Surrogate-model predictions

With ML-predicted r²SCAN+rVV10, we obtain for bcc Na(100) on cation-ordered rock-salt Li3NbO4(100) (remark: this method failed a lab check: work of separation) a work of separation of 0.5 J m-2. With ML-predicted r²SCAN+rVV10, we obtain for hexagonal NiSb(10-10) on orthorhombic SnS(100) (remark: this method failed a lab check: work of separation) a work of separation of 0.4 J m-2.